Estimated by a model fitted to DFT

film of SrPd$_{5}$(0001) on Rb$_{2}$S(111) by ML-predicted r2SCAN+rVV10 (remark: this method failed a lab check: work of separation) → W$_{sep}$ 1.36 J/m²
film of CuScS$_{2}$(11$\bar{2}$0) on HfSiO$_{4}$(100) by ML-predicted r2SCAN+rVV10 → W$_{sep}$ 0.81 J/m²
film of RuO$_{2}$(100) on PrH$_{2}$(111) by ML-predicted r2SCAN+rVV10 → W$_{sep}$ 3.62 J/m²
film of ZrW$_{2}$(100) on Sc$_{2}$C(0001) by ML-predicted r2SCAN+rVV10 → W$_{sep}$ 3.03 J/m²
film of Cu$_{6}$Sn$_{5}$(100) on VFeSb(110) by ML-predicted r2SCAN+rVV10 (remark: this method failed a lab check: work of separation) → W$_{sep}$ 2.29 J/m²
film of Ca$_{3}$BiN(110) on Ca$_{3}$AsN(100) by ML-predicted r2SCAN+rVV10 → W$_{sep}$ 2.13 J/m²
film of hexagonal C(0001) on AlGaN$_{2}$(010) [wurtzite (10-10)] by ML-predicted r2SCAN+rVV10 (remark: this method failed a lab check: work of separation) → W$_{sep}$ 0.41 J/m²
film of Ca(111) on TaN(10$\bar{1}$0) (P$\bar{6}$2m) by ML-predicted r2SCAN+rVV10 → W$_{sep}$ 2.91 J/m²
P63/mcm Y5Si3(10-10) on F-43m GaSb(110) by ML-predicted r2SCAN+rVV10 (remark: this method failed a lab check: work of separation) → W$_{sep}$ 2 J/m²
Al$_{3}$Sc(111) on top of Nb$_{2}$O$_{5}$(100) (B-type pentoxide structure) by ML-predicted r2SCAN+rVV10 (remark: this method failed a lab check: a work of adhesion's change between two substrates) → W$_{sep}$ 1.51 J/m²
film of TiB$_{2}$(0001) on MoO$_{3}$(100) by ML-predicted r2SCAN+rVV10 (remark: this method failed a lab check: work of separation) → W$_{sep}$ 4.8 J/m²
P63/mmc Pt2Si3(0001) on R-3m MoB2(10-11) by ML-predicted r2SCAN+rVV10 → W$_{sep}$ 3.7 J/m²